Estimates, from a fitted model

ML-estimated optical dielectric constant
AlCeSe3 = 6.2
Fe0.17Mn0.83S = 7.0
Cd0.9Sn0.1Se = 6.6
GeKNb2O10P = 3.5
NaSb7Sr3Zn7 = 13
Ga0.79In0.21P = 9
AgH (silver hydride) = 7.6
Cd2.88Ga0.12As2 = 15
GeO3Y = 3.6
Pb1.83Mg0.3Nb1.7O6.39 = 5.7
C0.9Si0.1 = 6.0
Pr7CrO12 = 4.3
Br3N7W3 = 6.8
Pa-3 GeO7V2 = 3.9
Ga2O6RbTa = 3.4
Cr2Fe0.7Cu0.3Se4 = 13